Machine-learning estimates for real and hypothetical materials:

With ML-HSE06 hybrid DFT, we obtain for tetragonal ScRh2GeSb in P4/nmm a predicted band gap Eg of 0.0 eV. Calculations on Fr2Ga2Sb2O7 in P-3m1 with ML-HSE06 hybrid DFT yield a predicted band gap Eg of 4.7 eV.